README: all listed values are machine-learned estimates of what the stated method would give and should not be cited as calculations or measurements. Some random noise has been added.

Using surrogate r2SCAN, we find that the interfacial work of separation for a layer of Ru(0001) on a substrate of CrB-type TaB(111) with B at 9.8 atoms per nm² sandwiched between them (remark: not checked against measurements) is 4.34 J/m2.
Here the relaxed work of adhesion for a film of Cu(111) on Ti-ended aluminium diboride-type TiB2(0001) with 11.2 N atoms per square nanometre at the interface (remark: not checked against measurements) is given by surrogate r2SCAN as about 2.2 J/m².
With surrogate r2SCAN+rVV10, the film-substrate work of separation (including relaxation, with the impurity remaining on the surface where it is more stable) for the Mo(110)/LaScO3(001) (orthorhombic perovskite structure) boundary decorated with 7.5 atoms of Cl per square nanometre (remark: this method failed a lab check: a work of adhesion's change between two substrates) is 0.65 J/m2.
Applied to tetragonal zirconia-type HfO2(001) coated with Rh(001), with an amount of F equivalent to 2/3 ML at the boundary (remark: this method failed a lab check: a work of adhesion's change between two substrates), surrogate r2SCAN+rVV10 gives the relaxed interfacial work of separation as 1.9 J/m2.
Applied to Mo(110) in contact with Na2O(111) (antifluorite structure) across an interface containing 1.3e15 atoms/cm² of Cl (remark: this method failed a lab check: a work of adhesion's change between two substrates), surrogate r2SCAN+rVV10 gives the relaxed interfacial work of separation as about 0.8 J/m².
For the Sn(100)/zircon-type ZrSiO4(101) junction incorporating a sheet density of 1.2e15 Zr atoms per cm² (remark: this method failed a lab check: a work of adhesion's change between two substrates), the surrogate r2SCAN+rVV10 relaxed separation work is 1.9 J/m2.
Applied to the interface between W(110) and SrO-ended SrTiO3(001) (cubic perovskite structure) containing Mn at a dose of 1.2e15 cm^-2 (remark: this method failed a lab check: a work of adhesion's change between two substrates), surrogate r2SCAN+rVV10 gives the interfacial work of separation as 1.8 J/m².
Using surrogate r2SCAN, we find that the impurity-modified work of separation for a layer of Rh(111) on a substrate of ThO2(111) (fluorite structure) with a sheet density of 1.1e15 N atoms per cm² sandwiched between them (remark: not checked against measurements) is 0.74 J/m2.
Turning to B-ended aluminium diboride-type VB2(0001) coated with Al3Sc(111), with Si at a dose of 1.1e15 cm^-2 at the boundary (remark: this method has passed no lab check, and failed one on pairs that react), the surrogate r2SCAN+rVV10 relaxed interfacial work of separation amounts to about 1.8 J/m2.
For Cu(001) on ζ-Fe2N-type W2C(111) with 0.50 ML of H where the two meet (remark: this method has passed no lab check, and failed one on pairs that react), we find the surrogate r2SCAN+rVV10 work of separation after relaxation to be 2.8 J/m².
What does surrogate r2SCAN+rVV10 give for the relaxed work of separation (impurity left on the energetically preferred surface) of the Cu(111)/corundum-type Al2O3(11-20) stack with S impurities at 2.8e14 cm⁻² between the layers (remark: this method failed a lab check: a work of adhesion's change between two substrates)? 0.9 J/m².
